amorphous titanium-tellurium (51 at.% Ti and 49 at.% Te, 1.587 g/cm3) | ML-r2SCAN+rVV10 (remark: a learned potential made the glass) | Young's modulus 46 GPa